Surrogate-model predictions

crystal, case, functional, reaction energy gain for Al_Ge(-1) + K_i(+1) → Al_Ge–K_i(0) [eV]
germanium, Al_Ge-K_i pair, ML-predicted HSE06, 0.41